Calculated results with some random noise added

With approximate HSE06, we obtain for Ca on La's site next to Hf on Al's site in rhombohedral LaAlO3 [R-3c] a +1/0 transition level relative to the CBM (downward) of 5.23 eV.